{"formula": "LaDy(AsO4)2", "sg": "I-4, No. 82", "xc": "ML-r2SCAN", "isochoric specific heat at 298 K [J/(g K)]": 0.382}
{"formula": "SrMg5Ge6", "sg": "Immm, No. 71", "xc": "ML-r2SCAN", "permittivity at 633 nm (ε1)": -6.0}
{"formula": "ScHfGe", "sg": "I4/mmm, No. 139", "xc": "ML-r2SCAN", "net moment [μB/atom]": 0.143}
{"formula": "Rb2SrPbSnTeSe3", "sg": "R3m", "xc": "ML-r2SCAN+rVV10", "density [g/cm³]": 5.24}